Approximate values: calculated results with some random noise added.

The predicted shift in band alignment of AlN with respect to GaN for indium sitting on aluminum or gallium sites where the AlN layer meets the underlying GaN(0001) (0.71×10¹⁴ per cm²), using approximate r2SCAN, is -0.04 eV.
Approximate r2SCAN shift in band alignment of Al₀.₅Ga₀.₅As with respect to GaAs for indium sitting on aluminum or gallium sites where the Al₀.₅Ga₀.₅As layer meets the underlying GaAs(001) (1.56×10¹⁴ per cm²): 0.00 eV.
If you need the shift in band alignment of In₀.₅Al₀.₅P with respect to In₀.₅Ga₀.₅P for B_Al, B_Ga or B_In at the In₀.₅Al₀.₅P/In₀.₅Ga₀.₅P(001) interface (1.55×10¹⁴ per cm²), approximate r2SCAN gives about -0.01 eV.
Turning to aluminum sitting on gallium or indium sites where the In₀.₅Ga₀.₅P layer meets the underlying GaAs(001) (1.56×10¹⁴ per cm²), the approximate HSE06 shift in band alignment of In₀.₅Ga₀.₅P with respect to GaAs amounts to -0.01 eV.
Approximate r2SCAN puts the shift in band alignment of Al₀.₅Ga₀.₅As with respect to GaAs for interfacial As-site Bi in the Al₀.₅Ga₀.₅As/GaAs(001) heterostructure (0.78×10¹⁴ per cm²) at about 0.00 eV.
Turning to S in place of Ge at the interface of GaAs on Ge(001) (1.55×10¹⁴ per cm²), the approximate r2SCAN change in the band offsets of GaAs relative to Ge amounts to 0.44 eV.
For the change in the band offsets of Si₀.₅Ge₀.₅ relative to Ge for Pb in place of Ge or Si at the interface of Si0.5Ge0.5 on Ge(001) (1.55×10¹⁴ per cm²) (remark: the alloy is an ordered stand-in), the approximate HSE06 value is about 0.01 eV.
System: substitutional Pb on Ge or Si sites at the Ge/Si(111) interface (1.95×10¹⁴ per cm²); functional: approximate HSE06; impurity-induced band-offset change (Ge minus Si): about -0.03 eV.
